Within ML-r²SCAN+U, a neutral vacant Ti site (Va_{Ti}) in TiVO₃ (space group Pnma) (Ti-rich) is found to have a defect formation energy of 4.44 eV.